ML-r2SCAN+rVV10 gives Be₂LaK₅Cl₁₂ (P2/c) an electron density of states mass of 38 m_e.

ML-DFT-r2SCAN predicts that WBi₆O₁₂ (Pmm2) has an electron density of states mass of 1.2 m_e.

ML-r2SCAN+rVV10 gives SbI₂H (C2/m) an electron density of states mass of 0.6 m_e.

ML-r2SCAN+rVV10 predicts that Ba₂Ge₈Te₆Se₁₁ (P1̄) has an electron density of states mass of 1.4 m_e.

ML-DFT-r2SCAN predicts that Er₂Te₄SO₁₄ (P1̄) has an electron density of states mass of 3 m_e.

ML-r2SCAN+rVV10 predicts that C14H9AgO6S (P-1) has an electron density of states mass of 5 m_e.

ML-r2SCAN+U gives Hf₁₁LaO₂₀ (P1̄) an electron density of states mass of 5 m_e.

ML-HSE06+SOC gives InBe₂AgTe₄ (I4̄2m) an electron density of states mass of 0.6 m_e.

ML-DFT-r2SCAN predicts that Sr₄KP₂I₃ (R3̄m) has an electron density of states mass of 1.2 m_e.

ML-r2SCAN+U gives VSrKF₆ (P312) an electron density of states mass of 18 m_e.

ML-r2SCAN+rVV10 predicts that VCoO₄ (Cc) has an electron density of states mass of 4 m_e.

ML-r2SCAN+rVV10 gives GaI₂Br (P1) an electron density of states mass of 1.7 m_e.

ML-DFT-r2SCAN gives ZnNiGeO₄ (Imma) an electron density of states mass of 0.3 m_e.

ML-r2SCAN+rVV10 predicts that K4H2BrCl (P2/m) has an electron density of states mass of 0.7 m_e.

ML-r2SCAN+rVV10 gives Cr2H12Cl2N8O10Ba (P-1) an electron density of states mass of 14 m_e.

ML-r2SCAN+rVV10 gives In₃Rb₃Cs₈SeO₁₂ (P312) an electron density of states mass of 0.7 m_e.

ML-r2SCAN+rVV10 gives HfPbCl₆ (C2/c) an electron density of states mass of 6 m_e.

ML-r2SCAN+rVV10 predicts that Ga₂SrI₈ (C2/m) has an electron density of states mass of 1.0 m_e.

ML-r2SCAN+rVV10 gives RbFr₂Sb₂Cl₉ (P3̄m1) an electron density of states mass of 1.4 m_e.

ML-r2SCAN+U predicts that Ir₃Al₂TiP₆O₂₄ (P1) has an electron density of states mass of 17 m_e.

ML-r2SCAN+U predicts that TlFeF4 (P21/m) has an electron density of states mass of 22 m_e.

ML-r2SCAN+U gives AlMnCuF₆ (P3̄1c) an electron density of states mass of 0.5 m_e.

ML-r2SCAN+U predicts that ZnScCrO4 (Imma) has an electron density of states mass of 1.2 m_e.

ML-DFT-r2SCAN predicts that BaBF₁₀P (P6̄2m) has an electron density of states mass of 0.6 m_e.

ML-DFT-r2SCAN predicts that Ga₂AgNaSe₄ (I4̄) has an electron density of states mass of 0.15 m_e.

ML-r2SCAN+rVV10 predicts that Ba₃Li₄As₄ (Immm) has an electron density of states mass of 1.2 m_e.

ML-r2SCAN+rVV10 gives C₁₀H₁₄CoI₈O₂ (P1̄) an electron density of states mass of 10 m_e.

ML-DFT-r2SCAN gives Ca₃B₂O₆ (P1̄) an electron density of states mass of 0.6 m_e.

ML-DFT-HSE06 predicts that CdBa₂O₂F₂ (I4/mmm) has an electron density of states mass of 0.6 m_e.

ML-r2SCAN+rVV10 gives MgSr₃Na₄Sb₂P₂ (R3̄m) an electron density of states mass of 0.4 m_e.

ML-DFT-r2SCAN gives GaRbF₄ (Cmcm) an electron density of states mass of 0.6 m_e.

ML-DFT-r2SCAN predicts that RbNaSeF6 (P312) has an electron density of states mass of 3 m_e.